Calculated results with some random noise added

According to approximate r2SCAN, migration of interstitial Ti in HfSiO4 (space group I41/amd) (zircon-type, charge +2, unpaired electrons: 2) has a kinetic barrier to long-range diffusion (along [0 0 1]) of 0.35 eV.
According to approximate HSE06, Si in interstitial configuration in the +4 charge state in rutile SnO2 (remark: In r2SCAN a form with the displaced host atom further from the guest, or the host further rearranged, lies up to 0.2 eV below the lowest compact form) has a migration barrier (along [0 0 1]) of 0.28 eV.